Predictions of a model fitted to DFT for known or invented materials (not first-principles results):

Compound  Symmetry  System  Functional  Remark  Result
amorphous Si0.6Pr0.4O1.8 on monolayer MoTe2  -  -  ML-r²SCAN with hybrid band edges  a learned potential made the glass; this method failed a lab check; 4f levels left out  barrier height for electrons going from MoTe2 to Si0.6Pr0.4O1.8 2.39 eV
AmInO3  P63cm  (10-10) surface, from the bulk band edges  ML-r²SCAN  -  ionization potential (IP) 4.46 eV
GaAsSb (25% Sb)/InGaAs (6.25% In) heterojunction on InP(001)  -  -  ML-HSE06 with spin–orbit coupling  this method failed a lab check  barrier height for electrons going from GaAs0.75Sb0.25 to In0.0625Ga0.9375As -0.10 eV
KLiC2  Pmmn  temperature: 300  ML-r²SCAN  -  isotopically pure average lattice thermal conductivity at room temperature (r2SCAN, BTE) 3.3 W/(m·K)
Rb3LaY2S6  C2/m  -  ML-r²SCAN+rVV10  -  predicted VBM–CBM gap 2.76 eV
Ga2HfIn  Fm-3m  -  ML-r²SCAN  -  intrinsic resistivity at 300 K 15.7 micro-ohm cm
HgZnS2  P-4m2  hydrogen at an interstitial site  ML-DD-RSH-CAM  further charges may be stable  charge-state transition level (1+/0) referenced to the VBM 1.94 eV
Y0.5Bi0.5ScO3/KTa0.5Nb0.5O3 heterojunction on SrTiO3(001)  -  -  an ML model of a dielectric-dependent hybrid with spin–orbit coupling  this method failed a lab check  barrier height for electrons going from Y0.5Bi0.5ScO3 to KTa0.5Nb0.5O3 -1.90 eV
Y4GaCu6Sn7Au2  P1  -  ML-r²SCAN  -  plasma energy 3.58 eV
YScAl9Pt3  P2/m  -  ML-r²SCAN  -  plasma energy 3.74 eV
Rb2Sn8As3P3O24  R3c  -  ML-HSE  -  predicted VBM–CBM gap 4.34 eV
AgPdNbO4  Imm2  -  ML-r²SCAN  -  effective hole mass 2.07 m0
RbCl2·2H2O  C2/c  -  ML-GW (G₀W₀@r²SCAN)  -  predicted VBM–CBM gap 8.11 eV
Ba2La2NbAs5(51-1) surface  C2  -  ML-r²SCAN+rVV10  -  ionization potential (IP) 3.67 eV
CeYCu2O2Se2  C2/c  -  ML-r²SCAN  -  effective hole mass 24.2 m0
single-layer HfS2 contacted by As(01-12)  -  -  ML-r²SCAN+rVV10  -  ideal work of separation (unrelaxed) 0.34 J/m²